Machine-learned estimates follow: all values approximate what the named method would give, and none is a calculation or measurement. Some random noise has been added.

What does ML-DFT-r2SCAN give for the segregation energy (minimum dopant energy over interface sites minus its energy within the semiconductor) of N on the Si sublattice at the ScIr/Si(111) interface (remark: an idealized interface)? about -3.0 eV.
This section concerns substitutional Bi on the Si site at the plane of contact between Al and SiGe(110) (remark: an idealized interface), whose interface segregation energy (lowest-energy interface site minus semiconductor bulk site) in ML-DFT-r2SCAN is -1.4 eV.
The ML-DFT-r2SCAN data give the segregation energy (final minus initial energy as the dopant leaves the semiconductor interior for the best interface site) for an interstitial Hf atom placed at the Ta2Co-on-Si(100) interface (remark: an idealized interface) as about -2.51 eV.
For a system consisting of an interface between Pt and Ge(110) containing the Au interstitial (remark: an idealized interface), the ML-DFT-r2SCAN energy of segregation (dopant at the optimal interface site minus dopant in the semiconductor) is -1.95 eV.
We consider an interstitial Ta atom where Zr (hcp) meets Si(111) (remark: an idealized interface), for which the ML-DFT-r2SCAN energy of segregation (dopant at the optimal interface site minus dopant in the semiconductor) is -2.65 eV.
The best-site segregation energy that ML-DFT-r2SCAN assigns to a substitutional Se atom sitting between the Ga film and the Ge(100) surface (remark: an idealized interface) is -2.5 eV.
Our ML-DFT-r2SCAN estimate of the dopant segregation energy (best interface site relative to the semiconductor interior, negative if the interface is preferred) for an extra Ag atom between lattice sites at the interface that Si(100) forms with SiN0.52O1.22 (remark: an idealized interface; a learned potential made the glass) is -1.43 eV.
For a single Fe interstitial at the SiGe(110) face beneath a layer of Yb (remark: an idealized interface), ML-DFT-r2SCAN gives the bulk-to-interface transfer energy (dopant energy at the best interface site minus that in the semiconductor) as -1.7 eV.
